These calculated values have been blurred a little, so none is exact

approximate HSE06 gives the nearest-neighbour configuration of a single Li atom replacing Ga and the Mg-on-Ga substitution in wurtzite GaN an equilibrium binding energy at mid-gap of -0.93 eV.
approximate HSE06 gives N occupying one O site directly beside Cl occupying one O site in beta-Ga2O3 [C2/m] an energy lowering upon pairing, Cl_O(+1) + N_O(-1) → Cl_O–N_O(0) of 1.07 eV.
approximate HSE06 gives the O_C-V_C pair in 3C-SiC [F-43m] a charge-conserving binding energy for O_C(+2) + v_C(0) → O_C–v_C(+2) of 1.18 eV.
approximate HSE06 predicts that a complex of La substituting for Hf and the Y-on-Hf substitution at nearest-neighbour separation in HfO2 [Pca21] has a stabilization energy of the pair in La_Hf(-1) + Y_Hf(-1) → La_Hf–Y_Hf(-2) of -0.2 eV.
approximate HSE06 gives N on O's site next to N on O's site in corundum (Al2O3) a binding energy for N_O(0) + N_O(+1) → N_O–N_O(+1) of 2.29 eV.
approximate HSE06 predicts that a complex of a vacant La site and a H atom at an interstitial site in A-type La2O3 has a complex binding energy, v_La(-3) + H_i(-1) → v_La–H_i(-4) of -0.37 eV.
approximate HSE06 predicts that the Ga_Zn-Zn_Ga pair in crystalline InGaZnO4, with Ga and Zn ordered in rows has a binding energy with the Fermi level at the valence band's top of 0.11 eV.
approximate HSE06 predicts that a complex of a Zr_Sc substitution and an extra, interstitial hydrogen atom in cubic Sc2O3 has a binding energy (attraction positive) for Zr_Sc(+1) + H_i(-1) → Zr_Sc–H_i(0) of 0.61 eV.
approximate HSE06 predicts that a complex of C replacing an O atom and a Si atom occupying a Hf site in HfZrO4 [Pc] (an ordered alloy) has a binding energy (positive if they attract) (between neutral defects) of 1.69 eV.
approximate HSE06 gives the F_O-Sn_In complex in bixbyite In2O3 [Ia-3] a binding energy (attraction positive) for F_O(+1) + Sn_In(+1) → F_O–Sn_In(+2) of -0.74 eV.
approximate HSE06 predicts that the nearest-neighbour pair of an extra H atom between lattice sites and a single S vacancy in zinc-blende ZnS [F-43m] has a binding energy with the Fermi level at the valence band's top of -0.7 eV.
approximate HSE06 predicts that O on N's site next to Ti on Al's site in wurtzite AlN has a fixed-charge binding energy for O_N(+1) + Ti_Al(+1) → O_N–Ti_Al(+2) of -0.88 eV.
approximate HSE06 gives a complex of Si on the Zr site and Ti in place of one Zr atom in monoclinic ZrO2 a pair binding energy at total charge -1 of 0.38 eV.
approximate HSE06 gives substitutional Si on the Ga site adjacent to Be occupying one Ga site in zinc-blende GaAs a binding energy, neutral complex from neutral partners of 1.84 eV.
approximate HSE06 predicts that As on Si's site next to a vacancy of Ge in SiGe, ordered as zinc blende (the real alloy is random) (remark: As_Si–v_Ge(0) can rearrange into a lower defect; v_Ge(-1) can rearrange into a lower defect) has a defect-pair binding energy for As_Si(+1) + v_Ge(-1) → As_Si–v_Ge(0) of 1.22 eV.
approximate HSE06 predicts that the Se_S-H_i pair in molybdenite (MoS2) [P63/mmc] has a neutral complex dissociation energy of 0.36 eV.
approximate HSE06 predicts that the Al_Zn-Cu_Zn complex in wurtzite ZnO has a binding energy, neutral complex from neutral partners of 0.39 eV.
approximate HSE06 gives Be on B's site next to Si on B's site in h-BN a charge-neutral pair binding energy of 4.03 eV.
approximate HSE06 gives Au on Si's site next to interstitial C in silicon (remark: Au_Si–C_i can rearrange into a lower defect) a binding energy (positive if they attract) (Fermi level at the conduction band's bottom) of 1.66 eV.
approximate HSE06 gives a V_Be vacancy beside substitutional B on the Be sublattice in wurtzite BeO [P63mc] a complex binding energy for total charge +1 of 0.78 eV.
approximate HSE06 predicts that the B_Si-C_Si complex in beta-Si3N4 [P63/m] has a binding energy of the -1 complex of 0.32 eV.
approximate HSE06 predicts that the first-neighbour pair formed by P substituting for Te and a single P atom replacing Te in sphalerite-type CdTe (remark: the host may rearrange around P_Te(+1)) has a binding energy for P_Te(+1) + P_Te(+1) → P_Te–P_Te(+2) of 0.96 eV.
approximate HSE06 gives the Ge-on-Si substitution paired with Mg substituting for Si at nearest-neighbour distance in alpha-quartz SiO2 [P3221] (remark: the host may rearrange around Mg_Si(0)) a binding energy for all-neutral constituents of -0.02 eV.
approximate HSE06 gives Nb on Ti's site next to a vacancy of O in tetragonal SrTiO3 (remark: sensitive to the host's soft mode; the perfect host can distort, which the reference lacks) a binding energy (positive if they attract) (Nb_Ti(+1) + v_O(+2) → Nb_Ti–v_O(+3)) of -0.49 eV.
approximate HSE06 predicts that a nearest-neighbor pair of Mg replacing an Al atom and substitutional Mg on the Al sublattice in rhombohedral LaAlO3 (remark: the host may rearrange around Mg_Al–Mg_Al(0)) has a binding energy in the neutral charge state of 0.47 eV.
approximate HSE06 predicts that the B_Si-Ti_Hf complex in HfSiO4 [I41/amd] (remark: the host may rearrange around B_Si–Ti_Hf(+1)) has a complex binding energy, B_Si(+1) + Ti_Hf(0) → B_Si–Ti_Hf(+1) of 0.8 eV.
approximate HSE06 predicts that Hf in place of one Ge atom paired with a N_O substitution in alpha-quartz GeO2 [P3121] (remark: the host may rearrange around Hf_Ge–N_O(+2); the host may rearrange around N_O(+2)) has a binding energy with the Fermi level at the host's own trapped hole's level of 0.48 eV.
approximate HSE06 predicts that niobium substituting for tungsten paired with oxygen on the selenium site in 2H-WSe2 has a binding energy evaluated at the conduction band's bottom of -0.51 eV.
approximate HSE06 predicts that a vacancy on the P site beside substitutional Si on the In sublattice in zinc-blende InP has an energy lowering upon pairing, Si_In(+1) + v_P(-1) → Si_In–v_P(0) of 0.27 eV.
approximate HSE06 predicts that Zn on Ga's site next to Zn on Ga's site in GaSb-I has a binding energy with pair and constituents neutral of -0.24 eV.
approximate HSE06 predicts that P on Te's site next to P on Te's site in zinc-blende ZnTe has a pair binding energy at total charge +1 of 0.3 eV.